Surrogate-model predictions

{"formula": "monoclinic NdS2(100)/mullite-type Bi2Al4O9(001) interface", "xc": "ML-r2SCAN+rVV10", "work of separation per unit area [J/m²]": 0.6}
{"formula": "hexagonal TaB2(0001)/rhombohedral Bi(0001) interface", "xc": "ML-r2SCAN+rVV10", "work of separation per unit area [J/m²]": 1.6}
{"formula": "spinel MgSc2S4(110)/cubic K2Se(110) interface", "xc": "ML-r2SCAN+rVV10", "work of separation per unit area [J/m²]": 0.8}
{"formula": "hexagonal Pm(0001)/hexagonal Nb4AlC3(0001) interface", "xc": "ML-r2SCAN+rVV10", "work of separation per unit area [J/m²]": 3.1}
{"formula": "I4/mmm TaNi2(110) on P-6m2 ZrTe(11-20)", "xc": "ML-r2SCAN+rVV10", "work of separation per unit area [J/m²]": 2.5}
{"formula": "orthorhombic IrGe(011)/trigonal MgBe2N2(10-11) interface", "xc": "ML-r2SCAN+rVV10", "remark": "this method failed a lab check: work of separation", "work of separation per unit area [J/m²]": 1.1}
{"formula": "cubic YIr2(111)/cubic ScSe(100) interface", "xc": "ML-r2SCAN+rVV10", "work of separation per unit area [J/m²]": 2.3}
{"formula": "cubic ScS(100)/cubic Cu3VS4(110) interface", "xc": "ML-r2SCAN+rVV10", "remark": "this method failed a lab check: work of separation", "work of separation per unit area [J/m²]": 0.8}
{"formula": "Li-terminated LiAlO2(101) with a Pd(001) overlayer", "xc": "ML-r2SCAN+rVV10", "remark": "this method failed a lab check: a work of adhesion's change between two substrates", "interface separation energy [J/m²]": 0.9}